Approximate values from a learned model.

1. La$_{3}$Pt$_{2}$Si$_{4}$ (space group C2/m): ML-r2SCAN meta-GGA shear modulus 53 GPa